Estimates for ideal, clean interfaces

Within ML-predicted r2SCAN+rVV10, PrOCl(001) [P4/nmm] covered by HoTe(100) [Fm-3m] (remark: this method failed a lab check: work of separation) is found to have a separation work of 0.3 J m-2. NbGe2(0001) [P6222] covered by YCu5(11-21) [P6/mmm] was studied in ML-predicted r2SCAN+rVV10, where its separation work equals 3.04 J m-2. Within ML-predicted r2SCAN+rVV10, Nb3Pt(100) [Pm-3n] covered by MgAg(100) [Pm-3m] is found to have a separation work of 2.88 J m-2. AgMg(110)/IrSi(011) was studied in ML-predicted r2SCAN+rVV10 (remark: this method has passed no lab check, and failed one on pairs that react), where its ideal work of separation (W_sep) equals 2.49 J m-2.